# Approximate values from a learned model for real and hypothetical materials (not simulated directly)

Q: What does ML-DD-RSH-CAM give for a substitutional nitrogen impurity at the tellurium site (NTe) in Cd<sub>2</sub>ZnTe<sub>2</sub>Se in Cmc2<sub>1</sub> (remark: further charges may be stable)?
A: The transition level ε(0/-1) measured from the VBM is 0.09 eV.

Task: estimate the ML-HSE06 result for Cd<sub>3</sub>Ag<sub>2</sub>F<sub>8</sub> in P2/m.
Answer: predicted energy band gap 2.73 eV

Task: estimate the ML-HSE06 on a learned potential's paths result for Se migration by the vacancy mechanism in Bi2Se3 in Pnma (charge: -2, path: the easiest).
Answer: migration barrier 0.67 eV

Q: What does ML-HSEsol give for Ba<sub>4</sub>GeSe<sub>2</sub> in I-42d (remark: without LO-TO splitting)?
A: The ω<sub>max</sub>(Γ) is 145 1/cm.